Q: What does ML-DFT-LDA give for SrPtAu2 (space group Pmmn)?
A: The shear modulus is 29.9 GPa.

Q: What does ML-r²SCAN give for the (101) surface of Co2As (space group P4/nmm)?
A: The work function is 4.50 eV.